Estimates for ideal, clean interfaces

Q: What does surrogate r²SCAN+rVV10 give for a tetragonal FePd(001)/perovskite NdRhO3(100) junction (remark: this method failed a lab check: work of separation)?
A: The work of separation is 3.8 J m⁻².

Q: What does surrogate r²SCAN+rVV10 give for a Ce(001)/OsB2(110) (ruthenium diboride structure) stack (remark: this method has passed no lab check, and failed one on pairs that react)?
A: The work of separation is 3.9 J m⁻².

Q: What does surrogate r²SCAN+rVV10 give for an orthorhombic W2C(010)/cubic PdCu3(110) junction?
A: The work of separation is 3.78 J m⁻².

Q: What does surrogate r²SCAN+rVV10 give for a cubic LaPb3(110)/tetragonal SrHCl(001) junction (remark: this method failed a lab check: work of separation)?
A: The work of separation is 0.38 J m⁻².

Q: What does surrogate r²SCAN+rVV10 give for a B2 VTc(100)/rock-salt LiF(100) junction (remark: this method failed a lab check: work of separation)?
A: The work of separation is 0.45 J m⁻².

Task: estimate the surrogate r²SCAN+rVV10 result for a Pt(111)/Bi2O3(−101) (bismite structure) stack (remark: this method failed a lab check: a work of adhesion's change between two substrates).
Answer: work of separation 1.13 J m⁻²

Q: What does surrogate r²SCAN+rVV10 give for a hexagonal LaGa2(10-11)/orthorhombic BaPdS2(110) junction (remark: this method failed a lab check: work of separation)?
A: The work of separation is 1.01 J m⁻².

Task: estimate the surrogate r²SCAN+rVV10 result for a fcc Rh(111)/rhombohedral KNdS2(10-11) junction (remark: this method failed a lab check: work of separation).
Answer: work of separation 1.39 J m⁻²

Task: estimate the surrogate r²SCAN+rVV10 result for an orthorhombic VB(010)/cubic ScPd3(111) junction.
Answer: work of separation 3.76 J m⁻²

Task: estimate the surrogate r²SCAN+rVV10 result for an orthorhombic Y3TaO7(110)/trigonal CaMg2As2(0001) junction.
Answer: work of separation 1.11 J m⁻²

Q: What does surrogate r²SCAN+rVV10 give for Fm-3m Rh(111) on R-3m B13C2(0001)?
A: The work of separation is 4.65 J m⁻².

Task: estimate the surrogate r²SCAN+rVV10 result for a rhombohedral Ti5Al2C3(0001)/monoclinic Sc2Si2O7(110) junction (remark: this method failed a lab check: work of separation).
Answer: work of separation 1.97 J m⁻²